A fitted model's guesses for known or invented materials (not calculations)

ML-r2SCAN+rVV10 run on Sn₃Ca₂Se₈ in C2/m, #12, evaluated at temperature T = 300 K finished: kL (no isotope scattering) = 2.23 W m⁻¹ K⁻¹
ML-r2SCAN run on KNdP₄O₁₂ (potassium neodymium tetraphosphate) in P2₁, #4, evaluated at temperature T = 300 K finished: kL (no isotope scattering) = 1.15 W m⁻¹ K⁻¹
ML-r2SCAN run on Ti₂La₅Na₃Ba₃S₁₅ in Pnma, #62 finished: direction-averaged phonon thermal conductivity of the isotopically pure crystal at 300 K from the Boltzmann transport equation with r2SCAN = 1.04 W m⁻¹ K⁻¹
ML-r2SCAN run on Sr5Mg5As3P2F5 in P4/nmm, at 300 K finished: kL (no isotope scattering) = 4.0 W m⁻¹ K⁻¹
ML-r2SCAN run on Bi6NbO8Cl7 in P21/m, at 300 K finished: kL (no isotope scattering) = 1.47 W m⁻¹ K⁻¹
ML-r2SCAN+rVV10 run on BiLaSe₃ in Cmcm, #63 finished: direction-averaged phonon thermal conductivity of the isotopically pure crystal at 300 K from the Boltzmann transport equation with r2SCAN = 1.19 W m⁻¹ K⁻¹
ML-r2SCAN run on ZrMgLa₂O₆ in P2₁/c, #14, evaluated at temperature T = 300 K finished: kL (no isotope scattering) = 3.7 W m⁻¹ K⁻¹
ML-r2SCAN run on In₂Ba₃Sb₄ in C2/c, #15 finished: direction-averaged phonon thermal conductivity of the isotopically pure crystal at 300 K from the Boltzmann transport equation with r2SCAN = 0.79 W m⁻¹ K⁻¹
ML-r2SCAN run on Er₂Se₄S₁₁ in C2/c, #15 finished: direction-averaged phonon thermal conductivity of the isotopically pure crystal at 300 K from the Boltzmann transport equation with r2SCAN = 0.85 W m⁻¹ K⁻¹
ML-r2SCAN+rVV10 run on HfLi₂Br₆ in P3̄1m, #162, evaluated at temperature T = 300 K finished: kL (no isotope scattering) = 1.08 W m⁻¹ K⁻¹
ML-r2SCAN run on V₂ThCaO₈ in P6̄, #174, evaluated at temperature T = 300 K finished: kL (no isotope scattering) = 2.35 W m⁻¹ K⁻¹
ML-r2SCAN run on IrSnCaO₆ in P3̄1c, #163, temperature: 300 finished: direction-averaged phonon thermal conductivity of the isotopically pure crystal at 300 K from the Boltzmann transport equation with r2SCAN = 7.3 W m⁻¹ K⁻¹
ML-r2SCAN run on Ti₁₅Pb₈GeO₄₈ in Cm, #8 finished: direction-averaged phonon thermal conductivity of the isotopically pure crystal at 300 K from the Boltzmann transport equation with r2SCAN = 3.3 W m⁻¹ K⁻¹
ML-r2SCAN+U run on Al2Mo4O9 in C2/m, at 300 K finished: kL (no isotope scattering) = 22.1 W m⁻¹ K⁻¹
ML-r2SCAN+rVV10 run on CdY2S4 in Fd-3m finished: direction-averaged phonon thermal conductivity of the isotopically pure crystal at 300 K from the Boltzmann transport equation with r2SCAN = 6.3 W m⁻¹ K⁻¹
ML-r2SCAN+rVV10 run on Zn₅PbS₆ in C2/m, #12, evaluated at temperature T = 300 K finished: kL (no isotope scattering) = 1.78 W m⁻¹ K⁻¹
ML-r2SCAN+U run on Pt₂PdCoO₆ in Cmmm, #65, evaluated at temperature T = 300 K finished: kL (no isotope scattering) = 29.3 W m⁻¹ K⁻¹
ML-r2SCAN run on GaSc₃O₆ in Ia3̄, #206, evaluated at temperature T = 300 K finished: kL (no isotope scattering) = 6.7 W m⁻¹ K⁻¹
ML-r2SCAN run on Li2SbS3 in P-1, temperature: 300 finished: direction-averaged phonon thermal conductivity of the isotopically pure crystal at 300 K from the Boltzmann transport equation with r2SCAN = 1.09 W m⁻¹ K⁻¹
ML-r2SCAN+rVV10 run on HfMo₂S₆ in P3̄m1, #164, temperature: 300 finished: direction-averaged phonon thermal conductivity of the isotopically pure crystal at 300 K from the Boltzmann transport equation with r2SCAN = 38 W m⁻¹ K⁻¹
ML-r2SCAN+rVV10 run on Ga₄SiAs₂Te in Pbcn, #60 finished: direction-averaged phonon thermal conductivity of the isotopically pure crystal at 300 K from the Boltzmann transport equation with r2SCAN = 11.1 W m⁻¹ K⁻¹
ML-r2SCAN+U run on SnMn₂SiO₆ in I4₁/acd, #142, evaluated at temperature T = 300 K finished: kL (no isotope scattering) = 3.05 W m⁻¹ K⁻¹
ML-r2SCAN run on Hf₃Lu₄Se₁₂ in C2/m, #12 finished: direction-averaged phonon thermal conductivity of the isotopically pure crystal at 300 K from the Boltzmann transport equation with r2SCAN = 3.00 W m⁻¹ K⁻¹
ML-r2SCAN+rVV10 run on Ca₂Sr₂As₂O in I4/mmm, #139, evaluated at temperature T = 300 K finished: kL (no isotope scattering) = 4.6 W m⁻¹ K⁻¹